Machine-learning estimates, not calculations

Task: estimate the surrogate r2SCAN+rVV10 result for Pnma CaTiO3(010) on I-42m Cu2WS4(001).
Answer: work of separation per unit area 0.49 J/m²

Task: estimate the surrogate r2SCAN+rVV10 result for ZnGa2Te4 (100) [I-4] on top of GaTe (20-1) [C2/m].
Answer: work of separation per unit area 0.19 J/m²

Q: What does surrogate r2SCAN+rVV10 give for BeS (110) [F-43m] on top of GeS (001) [Pnma]?
A: The work of separation per unit area is 0.28 J/m².

Q: What does surrogate r2SCAN+rVV10 give for Rb2CaH4 (001) [I4/mmm] on top of ZrSe2 (0001) [P-3m1]?
A: The work of separation per unit area is 0.23 J/m².